Estimates for ideal, clean interfaces

NiS(11-20) grown on Mo2GaC(10-12)
functional: ML-r2SCAN+rVV10
work of separation: 2 J/m²

Pb2OClF(010) grown on BaZnF4(010)
functional: ML-r2SCAN+rVV10
work of separation: 0.3 J/m²

Ca4As2O(001) grown on GaSb(110)
functional: ML-r2SCAN+rVV10
work of separation: 0.5 J/m²

Pm-3m TaIr3(111) on I4/mmm Y2BiO2(001)
functional: ML-r2SCAN+rVV10
work of separation: 3.3 J/m²

Cr3C(010) grown on monoclinic HfO2(10-1)
functional: ML-r2SCAN+rVV10
remark: this method failed a lab check: work of separation
work of separation: 2.7 J/m²

ThP(100) grown on orthorhombic perovskite BaTiO3(010)
functional: ML-r2SCAN+rVV10
remark: this method failed a lab check: work of separation
work of separation: 1.6 J/m²

InTe(110) grown on TaB2(10-12)
functional: ML-r2SCAN+rVV10
work of separation: 2 J/m²

Ta2C(10-10) grown on GdNbO4(010)
functional: ML-r2SCAN+rVV10
remark: this method failed a lab check: work of separation
work of separation: 2.2 J/m²